tetragonal RhZn2Zr in I4/mmm, #139 / ML-r2SCAN / bulk modulus: 145 GPa
Y3Al5Co in P-62m, (21-31) surface / ML-PBEsol / E_surf: 1.53 J/m^2
Ca3Co2As6O21 in P-1 / ML-r2SCAN / effective mass of holes: 10.8 m₀
Cs2PtC2(10-10)/SnSe2(0001) interface / ML-r2SCAN+rVV10 with HSE06 band edges / ΔEv (Cs2PtC2 relative to SnSe2): 1.16 eV